{"formula": "gallium bismuth selenide (Ga2BiSe)", "sg": "I41/amd, No. 141", "case": "(116) surface plane", "xc": "ML-r²SCAN+rVV10", "vacuum work function [eV]": 4.4}
{"formula": "Ge6SeS2O3(101) slab", "sg": "Pmc21, No. 26", "case": "from the bulk band edges", "xc": "ML-r²SCAN+rVV10", "valence band maximum below the vacuum level [eV]": 5.3}
{"formula": "SrxPb1−xZrO3 (x = 0.5)–KTaO3 heterointerface on a (001) PbSn0.75Ti0.25O3 substrate", "xc": "an ML model of a dielectric-dependent hybrid + SOC", "remark": "this method failed a lab check", "valence band offset E_v(first layer) − E_v(second layer) [eV]": 0.9}
{"formula": "Au2TeBr6", "sg": "C2/m", "xc": "ML-G0W0 with spin-orbit coupling", "predicted VBM–CBM gap [eV]": 2.3}
{"formula": "β-(AlxGa1−x)2O3 (x = 0.625)–β-Al1.25In0.5Ga0.25O3 heterointerface on a (001) β-AlGaO3 substrate", "xc": "an ML model of a dielectric-dependent hybrid + SOC", "remark": "this method failed a lab check", "conduction band offset E_c(second layer) − E_c(first layer) [eV]": -0.8}
{"formula": "thallium magnesium fluoride (TlMgF3)", "sg": "Pm-3m, No. 221", "xc": "ML-DFT-HSE06", "predicted VBM–CBM gap [eV]": 5.3}
{"formula": "rhombohedral GeSb2Te4(0001)/eulytite-type Bi4Ge3O12(100)", "xc": "ML-r²SCAN+rVV10 with HSE06 band edges", "valence band offset E_v(film) − E_v(substrate) [eV]": 3.0}
{"formula": "LuCu6O8I(110) slab", "sg": "Fm-3m, No. 225", "xc": "ML-r²SCAN+rVV10", "E_surf [J/m2]": 1.3}